BaNi(CO₃)₂ (space group R3̄, rhombohedral) was studied in ML-HSE06, where its ion-clamped dielectric constant equals 2.91.